Surrogate-model predictions for materials that may not exist

## NbW$_2$Cr (space group F-43m, cubic)
ML-r2SCAN results
resistivity times mean free path: 9.2 ×10⁻¹⁶ Ω m²

## Ti4ZnGe (space group C2/m)
ML-r2SCAN results
resistivity times mean free path: 18.6 ×10⁻¹⁶ Ω m²